Ra₃Sr₆Bi₆Sb₂P₁₀ (P3̄m1, No. 164), Sr/Ra site exchange, charge: 0 / ML-r2SCAN+rVV10 / site-exchange energy for two neighboring atoms: 0.1 eV
MgAu2 (Cmcm), (011) surface / ML-r²SCAN / electron work function: 4.4 eV
interface between osmium (0001) and TiO2-terminated strontium titanate (001) / ML-r2SCAN+rVV10 with HSE06 band edges / Φ_Bn: 0.4 eV
Li₂MnW₂O₈ (P1̄, No. 2), neutral O vacancy defect, oxygen-rich environment / ML-r²SCAN / formation energy E_f: 5.3 eV
a-SiO₂/(Th,Ba)O_x/a-HfO₂ (Th:Ba = 75:25 in the interlayer) / ML-r²SCAN (remark: a learned potential made the glass; this method failed a lab check; the HfO2 is largely crystalline) / V_t shift: -0.71 V
Ta₂O₅-SiO₂-La₂O₃ glass (31.3 mol% Ta₂O₅ and 17.9 mol% La₂O₃, balance SiO₂) / ML-r2SCAN+rVV10 (remark: a learned potential made the glass) / formation energy: -3.2 eV atom⁻¹
K₂LiBaBr₅ (Cmc2₁, No. 36) / ML-r2SCAN+rVV10 / hole mass: 4 m_0
Al₂Si₂O₇ (P2₁/c, No. 14) / ML-r2SCAN, quasi-harmonic to first order / average linear CTE at room temperature (r2SCAN): 2 ppm/K
Cs6MgAg2Ge12 (P212121), (111) surface, from the bulk band edges / ML-HSE / E_vac − E_VBM: 3.3 eV
SnBi₄RhO₁₂ (P1̄, No. 2) / ML-r²SCAN / E_f: -1.2 eV atom⁻¹
La₃Pt₃Bi₄ (I4̄3d, No. 220), Pt/Bi site exchange, charge: 0 / ML-r²SCAN / site-exchange energy for two neighboring atoms: 2.6 eV
Ag₂P₃ (C2/m, No. 12), Si on the Ag site / ML-r2SCAN+rVV10 with HSE06 band edges (remark: further charges may be stable) / (+/0) level relative to the valence band maximum: 1.0 eV
Pnma Sr₃GeO (100) deposited on R3̄m Ba₂PCl (101̄4) / ML-r2SCAN+rVV10 with HSE06 band edges / E_v(film) - E_v(substrate): 1.6 eV
Ag₂ZnGeTeSe₃ (001) (Cm, No. 8) / ML-r²SCAN / surface energy γ: 0.3 J/m^2
Ge₁₆S₂₁Te₆₃ glass / ML-r2SCAN+rVV10 (remark: a learned potential made the glass) / density ρ: 4.9 g/cc
Hf₀.₈₇Si₀.₀₇Sr₀.₀₆OxNy glass (N/(N+O) = 0.47) / ML-r2SCAN with HSE06's shift (remark: a learned potential made the glass; this method failed a lab check) / predicted Tauc optical gap: 3.4 eV